ML-DFT-r2SCAN gives Sr6IrPd [C2/m] an electron-phonon resistivity at 300 K of 30.9 micro-ohm cm.